ML-DFT (r2SCAN) gives Sr2Ni3Zn (Immm) an elastic constant (C13) of 40 GPa.

ML-DFT (r2SCAN) gives La6Sc9Al8Zn4 (P-62m, No. 189) an elastic constant (C13) of 38 GPa.

ML-DFT (r2SCAN) gives Ag2CrGaF6 (P-1, No. 2) an elastic constant (C13) of 60 GPa.

ML-DFT (r2SCAN) gives NdCo2Si2 (P4/nmm) an elastic constant (C13) of 98 GPa.

ML-r2SCAN+U and HSE06 predicts that InGaAsF6 (P312) has an elastic constant (C13) of 18 GPa.

ML-DFT (r2SCAN) gives HfAuAl5 (P4/mmm, No. 123) an elastic constant (C13) of 82 GPa.

ML-DFT (r2SCAN) predicts that Sc5O7 (C2/m, No. 12) has an elastic constant (C13) of 122 GPa.

ML-DFT (r2SCAN) gives Pd5SnTe (P4/mmm, No. 123) an elastic constant (C13) of 130 GPa.

ML-DFT (r2SCAN) predicts that YRh2Ge (I4/mmm, No. 139) has an elastic constant (C13) of 125 GPa.

ML-DFT (r2SCAN) predicts that Ni6AlBi (P4/mmm, No. 123) has an elastic constant (C13) of 140 GPa.

ML-r2SCAN+rVV10 predicts that Ca3BiTe4 (I4/mmm, No. 139) has an elastic constant (C13) of 16 GPa.

ML-r2SCAN+rVV10 gives TlPS (Pnma, No. 62) an elastic constant (C13) of 19 GPa.